Learned estimates of DFT results for materials that may not exist (not calculations):

When intermetallic Y3Zn24Ir8Ru4 in Fmmm, orthorhombic is calculated with ML-r²SCAN, the interband ε2 averaged over 800–2500 nm is 48.
When intermetallic TiRh3 in P63/mmc, hexagonal is calculated with ML-r²SCAN, the interband ε2 averaged over 800–2500 nm is 41.
When CaPd6Bi in P4/mmm is calculated with ML-r²SCAN, the interband ε2 averaged over 800–2500 nm is 37.
We ran ML-r²SCAN on Th2Si2AsSe in P4mm, tetragonal and found that its interband ε2 averaged over 800–2500 nm is 12.
We ran ML-r²SCAN on intermetallic Y2Pt4Ba3Al in P-4m2, tetragonal and found that its interband ε2 averaged over 800–2500 nm is 31.
When intermetallic SrZr2Zn2Ga2 in R-3m, rhombohedral is calculated with ML-r²SCAN, the interband ε2 averaged over 800–2500 nm is 25.
We ran ML-r²SCAN on Sr2Ba2Mg3 in Cmmm and found that its interband ε2 averaged over 800–2500 nm is 25.
We ran ML-r²SCAN on intermetallic Zr3CoAu2 in P4/mmm, tetragonal and found that its interband ε2 averaged over 800–2500 nm is 43.
We ran ML-r²SCAN on Y14ScZn37Cu2Pd7 in P-3m1, trigonal and found that its interband ε2 averaged over 800–2500 nm is 53.
We ran ML-r²SCAN on intermetallic Y14Al10FeCo in P2/c, monoclinic and found that its interband ε2 averaged over 800–2500 nm is 32.
When TiTa5C6 in C2/m is calculated with ML-r²SCAN, the interband ε2 averaged over 800–2500 nm is 14.
When intermetallic SrY4BeAu7 in F-43m, cubic is calculated with ML-r²SCAN, the interband ε2 averaged over 800–2500 nm is 37.
We ran ML-r²SCAN on Y3MnIr2 in P-3m1 and found that its interband ε2 averaged over 800–2500 nm is 36.
When PrGa in Cmcm is calculated with ML-r²SCAN, the interband ε2 averaged over 800–2500 nm is 24.
We ran ML-r²SCAN on intermetallic YScIr in P-62m, hexagonal and found that its interband ε2 averaged over 800–2500 nm is 29.
When intermetallic IrCu5Mn6 in Cmmm, orthorhombic is calculated with ML-r²SCAN, the interband ε2 averaged over 800–2500 nm is 39.
When intermetallic Ca2RhTl8 in P4/mmm, tetragonal is calculated with ML-r²SCAN, the interband ε2 averaged over 800–2500 nm is 64.
When intermetallic Sr2PtAg3 in Fmmm, orthorhombic is calculated with ML-r²SCAN, the interband ε2 averaged over 800–2500 nm is 13.
When CoZnGe (cobalt zinc germanide) in P4/nmm, tetragonal is calculated with ML-r²SCAN, the interband ε2 averaged over 800–2500 nm is 18.
We ran ML-r²SCAN on Ba2Ca2Ga2NiPd in Amm2 and found that its interband ε2 averaged over 800–2500 nm is 27.
We ran ML-r²SCAN on intermetallic Ta2WTi in P4/mmm, tetragonal and found that its interband ε2 averaged over 800–2500 nm is 40.
We ran ML-r²SCAN on Cr5InSb (chromium indium antimonide) in P4/mmm, tetragonal and found that its interband ε2 averaged over 800–2500 nm is 26.
We ran ML-r²SCAN on intermetallic Ca3HfZr12 in P4/mmm, tetragonal and found that its interband ε2 averaged over 800–2500 nm is 48.
When intermetallic Sn2Pd5Rh in Cmm2, orthorhombic is calculated with ML-r²SCAN, the interband ε2 averaged over 800–2500 nm is 47.